monoclinic Sn3Mg5Sb3O17 in P21 by ML-r²SCAN -> hole mass 8 m_e
monoclinic Ca4Se3S in P2/c by ML-r2SCAN+rVV10 -> hole mass 0.8 m_e
monoclinic Ga8In6Zn3Dy2O27 in P21 by ML-r²SCAN -> hole mass 7 m_e
cubic Co2HgS4 in Fd-3m by ML-r²SCAN -> hole mass 2.5 m_e